Properties predicted by machine learning for real and hypothetical materials (not simulated directly).

Within ML-r²SCAN, Sc8Al7Sn14Mo2 [P42/mnm] is found to have a plasma frequency ωp of 2.59 eV.